Crystal  Symmetry  System  Theory  Remark  Ionization potential [eV]
MgSO4·Li2O  #15  (331)-oriented surface  ML-r2SCAN+rVV10  -  6.54
Ba2CdSb2  #122  (100)-oriented surface  ML-r2SCAN+rVV10  -  3.58
Sc2Si2O8(OH)2·H2O  #18  (001)-oriented surface  ML-r2SCAN+U+rVV10  -  7.34
BaY2MnO5  Pnma  (100) surface  ML-r2SCAN  -  2.83
Zn2GeSiN4  #7  (010)-oriented surface  ML-r2SCAN  -  5.64
GdScNb5AlO12  #12  (111)-oriented surface  ML-r2SCAN  -  3.87
SrMoON2  #1  (1-10)-oriented surface  ML-r2SCAN  -  4.92
AgAl3As2Se2  P-4m2  (001) surface  ML-r2SCAN  -  5.40
CsTmBr4  #15  (110)-oriented surface  ML-r2SCAN+rVV10  4f levels left out  6.42
Y2ZrO5  #62  (001)-oriented surface  ML-r2SCAN  -  6.58
FePO4  C2221  (011) surface  ML-r2SCAN+U+rVV10  -  8.19
Cd5Te4Se  I-4  (210) surface  ML-r2SCAN+rVV10  -  5.61